Output of a DFT surrogate for materials that may not exist (not first-principles results):

[ML-r²SCAN+rVV10] BaSn2N4H2 (space group #11) (remark: without LO-TO splitting): maximum zone-center phonon frequency (no LO-TO splitting) = 3434 1/cm
[ML-r2SCAN meta-GGA] Cu3W5 (space group #140) (remark: without LO-TO splitting): maximum zone-center phonon frequency (no LO-TO splitting) = 298 1/cm